Estimates, from a fitted model

# ML-estimated band gap energy [electron volts]; ML-estimated room-temperature thermal conductivity [W/(m K)]; ML-estimated highest zone-centre phonon frequency [cm^-1]
Na0.19K0.81AsSe2 = 1.92 0.78 280
Co0.1Al0.9NiO2 = 3.03 7.2 730
P2 Rb1 Se6 Yb1 = 1.40 0.87 440
Mn0.9Rh0.1O = 3.12 3.93 460
Ag1 Ge1 S4 Y1 = 2.61 1.00 410
Ga0.07In1.93Se3 = 1.79 1.13 250
Sr3F3BiSe0.09S2.91 = 1.74 1.15 380
C2 N2 O2 Zn1 = 4.98 2.73 2100
As7 Ba4 Ge2 Ho3 = 0.67 1.11 240
HSb(SO4)2 = 4.82 1.57 1900
Cu1 N1 S2 = 2.05 2.79 1100
SrAg(BS2)3 = 2.85 1.34 910
Sr0.98Ba0.02BiO2I = 3.17 1.09 540
Ce6 O6 Se7 Ti2 = 0.62 1.30 480
Ni3B1.3Lu0.7O6 = 3.51 3.88 1200
Bi3 N1 O9 W1 = 2.82 0.91 1200
Bi1 Pr1 S8 V2 = 1.01 0.92 460
Pb0.99Hg0.01S = 0.42 2.07 66
K3Ta2AsTe11 = 0.86 0.62 250
Cd0.44Hg0.56S = 1.60 1.53 320
Zn0.7Hg0.3Se = 1.34 1.47 230
Li0.2Cd0.8Ge1.73Ga0.27N3 = 2.73 9.8 840
As6 Gd3 La1 Mg3 = 0.69 1.67 270
Ca1 O8 W3 Zn1 = 1.48 3.51 830